# Output of a DFT surrogate for possibly hypothetical materials (not simulated directly)

Q: What does ML-r²SCAN give for HfZnSi2 (C2/m, No. 12)?
A: The estimated band gap is 0.0 eV.

Q: What does ML-r²SCAN with HSE06 band edges give for AuSb2 on Si(001), with segregated Li (remark: this method failed a lab check)?
A: The n-type barrier height is 0.4 eV.

Task: estimate the ML-r²SCAN+U+rVV10 result for CoSb2O3Br2 (P-1).
Answer: estimated band gap 2.8 eV

Task: estimate the ML-r²SCAN result for Hf2Pt (Immm, No. 71).
Answer: plasma frequency 4.4 eV

Q: What does ML-r²SCAN give for La2CoNi3 (R-3m, No. 166)?
A: The shear elastic modulus is 26 GPa.

Q: What does ML-r²SCAN with HSE06 band edges give for Mg at the In position (MgIn) in InF3 (R-3c, No. 167) (remark: further charges may be stable)?
A: The trap level Et − Ev (0/−) is 2.7 eV.

Task: estimate the ML-r²SCAN+U result for KNa2TiF6 (P2/m) (remark: without LO-TO splitting).
Answer: highest Γ-point phonon frequency 541 cm^-1

Q: What does ML-r²SCAN with HSE06 band edges give for MoB on AlSb(110) (remark: this method failed a lab check)?
A: The n-type barrier height is 0.8 eV.

Q: What does ML-r²SCAN give for a pair of C_N and N_C antisite defects in In2(CN2)3 (C2/m, No. 12) (charge: 0)?
A: The E_f (close antisite pair) is 2.2 eV.

Q: What does ML-r²SCAN+rVV10 with HSE06 band edges give for the P-6m2 GaSe(0001)/R-3m La2GeI2(0001) heterojunction?
A: The valence band discontinuity ΔEv (positive if higher in GaSe) is -0.3 eV.

Task: estimate the ML-PBEsol result for TiNbCr4 (F-43m, No. 216).
Answer: compression modulus 233 GPa

Q: What does ML-r²SCAN+rVV10 give for LaRuGe (P4/nmm, No. 129)?
A: The compression modulus is 74 GPa.

Task: estimate the ML-r²SCAN result for KGeH3 (P2_1/m, No. 11).
Answer: hole effective mass mh* 1.1 m_e

Q: What does ML-HSE06 give for K at the Ba position (KBa) in Ba5Ti2N6 (P2_12_12_1, No. 19) (remark: further charges may be stable)?
A: The trap level Et − Ev (0/−) is 0.4 eV.

Q: What does ML-r²SCAN give for the (11-20) surface plane of Zn7In2Te9 (R3m, No. 160)?
A: The surface formation energy is 0.3 J/m².

Q: What does ML-r²SCAN+rVV10 give for bilayer Bi2Se (remark: this method failed a lab check)?
A: The ideal work of separation is 0.36 J/m².

Q: What does ML-r²SCAN+rVV10 with HSE06 band edges give for Pt3Sn(111) in contact with cuprite-structured Cu2O(111)?
A: The n-type barrier height is 1.2 eV.

Task: estimate the ML-r²SCAN result for the NbAu2/AlGaAs2(001) interface.
Answer: specific interface energy γi 1.1 J/m²

Task: estimate the ML-r²SCAN result for Rb2Ag6SbTe3 (F-43m, No. 216).
Answer: plasma frequency 1.8 eV

Task: estimate the ML-r²SCAN result for a neutral missing As atom (VAs) in NbFeAs (P4/nmm, No. 129) (As-rich conditions).
Answer: defect formation energy 3.1 eV

Task: estimate the ML-r²SCAN, quasi-harmonic to first order result for Ba3AgAl (P-1, No. 2).
Answer: mean linear thermal expansion coefficient at 300 K from r2SCAN 19 ppm/°C

Q: What does ML-r²SCAN give for the (021) surface of Ti7V7Ge7As4P7 (Pmmn)?
A: The work function is 4.5 eV.

Q: What does ML-HSE06 give for C12H4O2S5 (P-1, No. 2)?
A: The estimated band gap is 1.7 eV.

Task: estimate the ML-r²SCAN with HSE06 band edges result for a missing O atom (Va_O) in VO2Cl (P4/n, No. 85) (Δμ at the growth limit of lowest defect ΔHf) (remark: further charges may be stable).
Answer: formation energy with the Fermi level at midgap 0.2 eV